| Crystal | Symmetry | System | Functional | Remark | Result |
|---|---|---|---|---|---|
| Sc$_{2}$Si$_{2}$O$_{7}$ (scandium disilicate) | Fd$\bar{3}$m | $\mathrm{H_{i}}$ | an ML model of the study of a defect (r²SCAN, against HSE06's band edges) | further charges may be stable | defect formation energy for a midgap Fermi level, minimized over the allowed atomic chemical potentials 1.81 eV |
| MgGaON | Pca2$_{1}$ | $\mathrm{H_{i}}$ | an ML model of the study of a defect (r²SCAN, against HSE06's band edges) | further charges may be stable | defect formation energy for a midgap Fermi level, minimized over the allowed atomic chemical potentials 1.05 eV |
| erbium bismuth tungsten oxide (ErBiW$_{2}$O$_{9}$) | Pnma | $\mathrm{Te_{O}}$, in the growth environment that most promotes this defect | ML-r²SCAN with HSE06 band edges | further charges may be stable | formation energy ΔE$_{f}$ with the Fermi level at the center of the bandgap 2.60 eV |
| Bi$_{2}$Ge$_{2}$Se$_{5}$ | P$\bar{3}$m1 | $\mathrm{H_{i}}$, in the growth environment that most promotes this defect | ML-r²SCAN+rVV10 with HSE06 band edges | further charges may be stable | formation energy ΔE$_{f}$ with the Fermi level at the center of the bandgap 1.20 eV |
| CaAl$_{2}$Si$_{2}$O$_{8}$ (CAS2) | P$\bar{1}$ | $\mathrm{Cl_{O}}$, in the growth environment that most promotes this defect | ML-r²SCAN with HSE06 band edges | further charges may be stable | formation energy ΔE$_{f}$ with the Fermi level at the center of the bandgap 1.36 eV |
| Na2CeAg2S4 | C2/m | substitutional F impurity at the S site | an ML model of the study of a defect (r²SCAN+rVV10, against HSE06's band edges, with one trapped carrier's self-interaction removed) | further charges may be stable | defect formation energy for a midgap Fermi level, minimized over the allowed atomic chemical potentials 1.06 eV |
| sodium lanthanum bismuth sulfide (Na$_{3}$LaBi$_{2}$S$_{6}$) | C2/m | $\mathrm{N_{S}}$, in the growth environment that most promotes this defect | ML-r²SCAN with HSE06 band edges | further charges may be stable | formation energy ΔE$_{f}$ with the Fermi level at the center of the bandgap 2.61 eV |
| strontium tin oxide (SrSn$_{3}$O$_{4}$) | P$\bar{6}$2c | $\mathrm{Ir_{i}}$ | an ML model of the study of a defect (r²SCAN, against HSE06's band edges) | further charges may be stable | defect formation energy for a midgap Fermi level, minimized over the allowed atomic chemical potentials 3.60 eV |